Estimates, from a fitted model

Columns: ML-estimated energy gap [eV]; ML-estimated electronic permittivity; ML-estimated formation enthalpy [eV atom⁻¹]; ML-estimated melting temperature [kelvin]; ML-estimated highest phonon frequency [cm-1]
Tm1.94Sm0.06HfS5: 1.51, 7.8, -2.12, 1885, 382
Bi0.44Sb0.56SI: 1.70, 10, -0.36, 747, 299
B0.3Co0.7Br3: 2.48, 4.1, -0.62, 469, 586
H0.6Na2.4BiO4: 2.54, 3.5, -1.46, 1039, 1116
Ba4Mg3H14: 3.48, 4.2, -0.51, 1040, 1284
K0.9722Rb0.0198Lu1.096Gd0.03S2: 3.94, 4.6, -2.13, 1937, 287
cubic Cs2LiScI6 (Fm-3m): 3.18, 3.7, -1.62, 894, 227
Ga4SnS4: 2.09, 7.4, -0.80, 1119, 367
ZnBi3B3O10: 3.08, 4.2, -1.95, 1207, 1223
Mg2AgGaS4: 3.23, 4.5, -1.16, 1380, 382
Ce8P2S15: 2.19, 6.3, -2.06, 1754, 409
LuBi2ClTe2.4O1.6: 0.70, 12, -1.35, 1172, 464
K2RbP: 1.12, 5.7, -0.38, 878, 158
Na3MnZn3As3S11: 2.34, 4.9, -0.76, 916, 413
orthorhombic FeInN2 (Pna2_1): 0.79, 9, -0.11, 1569, 677
KCa3NbO6: 4.28, 3.6, -3.07, 2061, 756
Ge0.56Sn0.44S: 1.37, 11, -0.46, 907, 319
Bi2Se2.6S0.4: 0.38, 21, -0.30, 971, 202
LiI0.25Br0.75: 6.47, 3.3, -1.69, 778, 194
VMg2PrO6: 3.13, 3.8, -3.09, 1668, 859
BiMnYO5: 1.53, 6.1, -2.37, 1659, 715
Mg2MnSi2Se6O: 3.11, 4.9, -1.17, 1181, 642
Co0.98Ba0.02O: 2.69, 5.2, -1.30, 1813, 401
MgAgAs0.16P0.84: 0.82, 14, -0.42, 1335, 310
tetragonal ZnIn2Se0.9Te3.1 (I-42m): 1.45, 8, -0.52, 1148, 199
Rb15BeGe4P11: 1.40, 5.3, -0.51, 981, 558
Fe3Ag3Ge8Te6Se8: 0.80, 15, -0.22, 839, 259
Tb3Si2S3.2Te4.8I: 1.59, 7.3, -1.22, 1328, 525
MnZn3Hg2N5: 0.99, 9, 0.06, 1202, 718
CsCa2Ta3S10: 1.45, 6.8, -1.45, 1402, 456
B12.35C0.65N2: 2.67, 6.2, -0.36, 2278, 1359
La0.05Ce0.95H0.92Cl2: 3.15, 3.5, -2.14, 1156, 810